Sm4MnNi2Rh (P4/mnc) by ML-r2SCAN => reflectivity at 633 nm 53.5 %
HoNiSi2 (Cmcm) by ML-r2SCAN => resistivity–mean free path product along the best axis 11.8 ×10⁻¹⁶ Ω m²
Ag2Y3Zn4 (C2/m, monoclinic) by ML-r2SCAN => bulk modulus B 71 GPa
F2H15Li21NO (P21, monoclinic) by ML-r2SCAN+rVV10 => density ρ 1.43 g/cm³
Ba2P9SrTi2Zr (P-1, triclinic) by ML-r2SCAN => largest principal value of ωp 2.30 eV
In2La (P6/mmm, hexagonal) by ML-r2SCAN => abs. cross section per particle volume (small sphere in water, 700–1350 nm) 4.97 μm²/μm³
La6Al9In3Mo2Ir4 (Cm) by ML-r2SCAN => reflectivity at 450 nm 51.2 %
AlSn2 (I4/mmm, tetragonal) by ML-r2SCAN => ε2 at 3 eV excluding the intraband (Drude) term 8.9
Nb12Rh3Zr (P4/nmm, tetragonal) by ML-r2SCAN => reflectivity at 550 nm 66.7 %
Ba5CuS13ScY4 (P-1, triclinic), at 300 K by ML-r2SCAN => cutoff frequency for 90% of the phonon heat transport 128 cm-1
RhF3(01-12)/KDyS2(10-14) heterointerface by ML-r2SCAN+rVV10 with HSE06 band edges (remark: 4f levels left out) => conduction band discontinuity ΔEc (positive if higher in RhF3) -1.07 eV
PtSb2Y5 (Pnma, orthorhombic) by ML-r2SCAN+rVV10 => predicted SOC-corrected band gap 0.00 eV